Learned estimates of DFT results for known or invented materials.

crystal & space group & system & method & remark & result \\
\hline
tetragonal Rb$_5$Nd$_4$Si$_4$O$_{16}$F & No. 82 & at 300 K & ML-r²SCAN & - & lattice thermal conductivity without isotope scattering 2.00 W m-1 K-1 \\
amorphous Zr–Ge–As–S (10 at.% Zr, 39 at.% Ge, 19 at.% As and 32 at.% S) & - & - & ML-r²SCAN & a learned potential made the glass & total dielectric constant (electronic + ionic) 19.8 \\